Calculated results with some random noise added

{"compound": "monoclinic HfO₂", "system": "pair made of interstitial copper and a carbon-for-oxygen substitution (Cuᵢ–C_O)", "method": "approximate HSE06", "remark": "a level of C_O–Cu_i may be missing", "transition level below conduction band (0/-1) [eV]": 2.66}